Estimates, from a fitted model

ML-estimated melting point [K]
MnO₄, 322
Y1.7Eu0.3C3, 2077
BiSbSeIBr3, 640
CrIrSi, 1885
Ga₂Pb (Fm-3m, no. 225), 405
Si2BiI11, 534
Na2Zn3Re4S18, 1024
CaMg₅, 875
GdFeTe₃ (Pnma, no. 62), 1314
Mn₁₅Ge₂₆, 1022
Ir₃Ge₅, 1463
CrGe₂, 1200
B4Pd5, 1396
Al₄PbTe₃, 1081
Sr₁₂TbGePd₃Rh, 959
Cs2MnCl6, 716